Compound & Space group & Functional & Estimated bandgap energy [eV] \\
\hline
Sr2Li9La3Ga2Te14 & P-1 & ML-HSE06 & 1.97 \\